# Approximate values from a learned model

ML-r2SCAN+rVV10 with HSE06 band edges predicts that the TiO2 (110) (P4_2/mnm)/monoclinic Lu2SiO5 (10-1) heterointerface has a valence band discontinuity ΔEv (positive if higher in the film) of 0.4 eV.
ML-r2SCAN+rVV10 with HSE06 band edges predicts that the orthorhombic Ag2SO4 (011)/trigonal Si3N4 (10-10) heterointerface has a valence band discontinuity ΔEv (positive if higher in the film) of -0.7 eV.
ML-r2SCAN+rVV10 with HSE06 band edges predicts that the monoclinic XeF3 (010)/monoclinic As2Se3 (010) heterointerface, lattice match 2 has a valence band discontinuity ΔEv (positive if higher in the film) of -3.2 eV.
ML-r2SCAN+rVV10 with HSE06 band edges predicts that Fm-3m Mg2Sn(110) on P4mm BaTiO3(110) has a valence band discontinuity ΔEv (positive if higher in the film) of 3.5 eV.